Machine-learning estimates, not calculations

tetragonal yttrium disilicide (101) deposited on monoclinic aluminum niobate (20-1) by estimated r²SCAN+rVV10 (remark: this method failed a lab check: work of separation) -> work of separation 1.04 J/m²
cubic cadmium telluride (100) deposited on orthorhombic Rb2P3(001) by estimated r²SCAN+rVV10 -> work of separation 0.48 J/m²
I4/mmm KrF2(101) on P-31m SrSb2O6(10-11) by estimated r²SCAN+rVV10 -> work of separation 0.58 J/m²
orthorhombic Ir3Si4(100) deposited on cubic niobium nitride (100) by estimated r²SCAN+rVV10 -> work of separation 2.36 J/m²